- tetragonal Cu4AlTe5 (space group I-4): ML-r²SCAN+rVV10 mean vibrational frequency 138 1/cm
- Cu3CoO4 (space group R-3c): ML-r²SCAN+U elastic constant C12 115 GPa
- tetragonal Zr2PdPtCu2Al2 (space group P-4m2): ML-DFT (r2SCAN) reflectivity at 650 nm 50.9 %
- monoclinic Zr12Sc8Nb2Ga3P13 (space group Cm): ML-DFT (r2SCAN) average sound velocity 4.23 km s⁻¹
- orthorhombic Ca2La11V2Co4Ge12 (space group Cmce): ML-DFT (r2SCAN) real dielectric function ε1(633 nm) 5.8
- tetragonal CdGeAs2 (cadmium germanium arsenide) (space group I-42d): ML-DFT (PBEsol) cell volume per atom 24.6 A^3/atom
- CaMgTe2 (space group Pnma): ML-r²SCAN+rVV10 Young's modulus (Y) 42.1 GPa
- AgNb3O8 (space group Ibam): ML-r²SCAN shifted to the HSE06 gap ideal solar cell efficiency η (thickness L = 0.5 μm, direct absorption) 1.9 %
- tetragonal Ti2In (space group I4/mcm): ML-DFT (r2SCAN) visible light transmittance of a 10 nm film 24.8 %
- Li2MgSiTe4 (space group C2/m): ML-r²SCAN shifted to the HSE06 gap + SOC photon energy hν at the 1 per micron onset of direct absorption 2.09 eV
- monoclinic Sr2SiTe2S2 (space group P21): ML-r²SCAN+rVV10 energy of cohesion 4.37 eV/atom
- tetragonal ZrRuPd2 (space group I-4m2): ML-DFT (r2SCAN) energy of cohesion 5.53 eV/atom